Estimates for ideal, clean interfaces

Calculations on Nb(110) on Ni2Si(100) (Co2Si structure) with estimated r2SCAN+rVV10 (remark: this method has passed no lab check, and failed one on pairs that react) yield a work of interfacial separation per unit area of 4.15 J m-2.

Calculations on the Cu(110) [Fm-3m]/LaCuOSe(100) [P4/nmm] interface with estimated r2SCAN+rVV10 (remark: this method failed a lab check: work of separation) yield an interface separation energy of 1.26 J m-2.

Calculations on the TiC(100) [Fm-3m]/GaO2H(100) [Pnma] interface with estimated r2SCAN+rVV10 (remark: this method failed a lab check: work of separation) yield an interface separation energy of 0.88 J m-2.

Calculations on Pm-3m NdCd(110) on P-3m1 Rb2PtC2(10-10) with estimated r2SCAN+rVV10 (remark: this method failed a lab check: work of separation) yield an interface separation energy of 0.65 J m-2.

With estimated r2SCAN+rVV10, we obtain for Pm-3m YZn(100) on Fd-3m Ge(111) (remark: this method failed a lab check: work of separation) an interface separation energy of 2.83 J m-2.

Calculations on P-31c Ti3O(0001) on P-3m1 MgBe2N2(0001) with estimated r2SCAN+rVV10 (remark: this method failed a lab check: work of separation) yield an interface separation energy of 2.89 J m-2.

With estimated r2SCAN+rVV10, we obtain for the W5Si3(101) [I4/mcm]/Mo5Si3(101) [I4/mcm] interface an interface separation energy of 5.68 J m-2.

Calculations on the Bi2Te2Se(0001) [R-3m]/SrMg2Sb2(0001) [P-3m1] interface with estimated r2SCAN+rVV10 yield an interface separation energy of 0.36 J m-2.

Calculations on the Ca(111)/tugarinovite-type MoO2(010) interface with estimated r2SCAN+rVV10 (remark: this method has passed no lab check, and failed one on pairs that react) yield a work of interfacial separation per unit area of 3.16 J m-2.

Calculations on the BaCu4S3(011) [Cmcm]/Th2N2Te(103) [I4/mmm] interface with estimated r2SCAN+rVV10 yield an interface separation energy of 1.18 J m-2.

With estimated r2SCAN+rVV10, we obtain for P6/mmm VB2(10-12) on Pm-3m Cu3Au(100) an interface separation energy of 3.85 J m-2.

Calculations on the Ni3N(11-21) [P6_322]/NbGa3(101) [I4/mmm] interface with estimated r2SCAN+rVV10 yield an interface separation energy of 3.56 J m-2.

With estimated r2SCAN+rVV10, we obtain for the CdSe(110) [F-43m]/Er2O2Se(01-11) [P-3m1] interface an interface separation energy of 0.43 J m-2.

Calculations on the HfW2(100) [Fd-3m]/NbN(10-10) [P-6m2] interface with estimated r2SCAN+rVV10 yield an interface separation energy of 3.5 J m-2.

With estimated r2SCAN+rVV10, we obtain for the Ni3Si(111) [Pm-3m]/ZnTiO3(0001) [R-3] interface (remark: this method failed a lab check: work of separation) an interface separation energy of 1.24 J m-2.

With estimated r2SCAN+rVV10, we obtain for Fm-3m Rh(100) on Pm-3m TmIn3(110) an interface separation energy of 3.67 J m-2.

Calculations on the Ta4N5(100) [I4/m]/Au(100) [Fm-3m] interface with estimated r2SCAN+rVV10 yield an interface separation energy of 2.23 J m-2.

Calculations on the VTc(110) [Pm-3m]/Na2S5(011) [Pnma] interface with estimated r2SCAN+rVV10 (remark: this method failed a lab check: work of separation) yield an interface separation energy of 2.77 J m-2.

Calculations on the CoSi2(111) [Fm-3m]/SiTe2(10-10) [P-3m1] interface with estimated r2SCAN+rVV10 yield an interface separation energy of 1.34 J m-2.

With estimated r2SCAN+rVV10, we obtain for the LaPt2(110) [Fd-3m]/CaHCl(001) [P4/nmm] interface (remark: this method failed a lab check: work of separation) an interface separation energy of 0.49 J m-2.

With estimated r2SCAN+rVV10, we obtain for the Cr2AlC(10-10) [P6_3/mmc]/YPt3(110) [Pm-3m] interface an interface separation energy of 3.25 J m-2.

Calculations on the HfB2(10-11) [P6/mmm]/W(111) [Im-3m] interface with estimated r2SCAN+rVV10 yield an interface separation energy of 4.14 J m-2.

With estimated r2SCAN+rVV10, we obtain for the ZrTe3(001) [P2_1/m]/CdSiAs2(101) [I-42d] interface (remark: this method failed a lab check: work of separation) an interface separation energy of 0.3 J m-2.

Calculations on P-6m2 NbN(10-10) on Fd-3m CoCr2O4(110) with estimated r2SCAN+rVV10 (remark: this method failed a lab check: work of separation) yield an interface separation energy of 1.56 J m-2.